Learned estimates of DFT results for real and hypothetical materials (not simulated directly).

When Mg3IrO6 (R3) is calculated with ML-HSE06, the electronic part of the relative permittivity (εel) is 5.28.
When a neutral S-site vacancy (V(S)) in YScGeS (Pm) (S-rich) is calculated with ML-r²SCAN, the energy of formation is 5.01 eV.
When a-ZrO2 covered by crystalline Ta3ZrN4, with 2 O/nm² at the interface is calculated with ML-r²SCAN (remark: a learned potential made the glass), the ideal work of separation with unrelaxed surfaces is 3.78 J m-2.
When Ag12Al3Sn (P4/mmm) is calculated with ML-r²SCAN, the resistivity ρ at 300 K is 7.1 μΩ cm.
We ran ML-HSE06 on InAlAs4 (Pc) and found that its εs is 12.1.
When Tl2CrF6 (P-3m1) (at 300 K) is calculated with ML-r2SCAN+U, the lattice thermal conductivity without isotope scattering is 0.68 W/m·K.
When Ge50Si11Se28S11 glass is calculated with ML-r2SCAN+rVV10 (remark: a learned potential made the glass), the formation energy relative to the pure elements is -0.10 eV atom⁻¹.
We ran ML-r²SCAN on a dilute V solute in Zn (P63/mmc) and found that its heat of solution ΔH_sol from the pure element is 0.38 eV.